At the ML-r2SCAN+U+rVV10 level, CrNiO$_{6}$PSn (Pmn2$_{1}$) shows an estimated bandgap energy of 1.74 eV.
According to ML-r2SCAN, lithium scandium fluoride (Li$_{3}$ScF$_{6}$) (Pn$\bar{3}$) has an estimated bandgap energy of 7.60 eV.